# A fitted model's guesses (not simulated directly)

orthorhombic Mg$_{9}$Ni$_{4}$Sb$_{2}$Pd$_{6}$ [Amm2] / ML-r²SCAN / interband ε2 (2 eV): 14
trigonal K$_{3}$IF$_{2}$ [P31m] / ML-r²SCAN + SOC / valence spin splitting coefficient α: 0.083 eV Å